These calculated values have been blurred a little, so none is exact.

Result for a La substitutional on Zr neighboring a Nb substitutional on Zr in monoclinic zirconium dioxide (P2_1/c), approximate r2SCAN level, binding energy (positive = bound) for La_Zr⁻ + Nb_Zr⁰ ⇌ (La_Zr–Nb_Zr)⁻: 0.32 eV.
Method: approximate r2SCAN+rVV10 with HSE06 band edges; property: valence band lineup (ZnGeP2 measured from PbTiO3); structure: the tetragonal ZnGeP2(110)/cubic PbTiO3(110) interface; value: about 1.9 eV.
Note that the approximate HSE06 migration barrier in the (0 0 1) plane for As_i migration in bulk 2H-tungsten disulphide (q=+1, unpaired electrons: 2) (remark: r2SCAN's barrier changed by -0.22 eV from the smaller supercell to the larger, so it may not be converged in the cell's size) is 0.02 eV.
Estimated barrier to long-range migration in three dimensions for Na_i migration in bixbyite yttria (q=+1) (approximate HSE06): about 0.82 eV.
System: P on S's site next to a vacancy of S in 2H-MoS2 (P63/mmc) (remark: P_S–v_S(-2) has its parts in two layers); functional: approximate HSE06; (-/2-) double acceptor level above the valence band: 0.77 eV.
